Surrogate-model predictions

Crystal	Symmetry	Case	Method	Remark	Result
monoclinic HfO<sub>2</sub>	P2<sub>1</sub>/c	N interstitial defect paired with P at the Hf position	surrogate HSE06 hybrid DFT	shallow levels aren't counted	(6+/4+) level relative to the valence band maximum 0.21 eV
θ-Al<sub>2</sub>O<sub>3</sub>	C2/m	N interstitial defect paired with Hf at the Al position	ML-HSE06 hybrid DFT	shallow levels aren't counted	(0/-) level relative to the valence band maximum 6.14 eV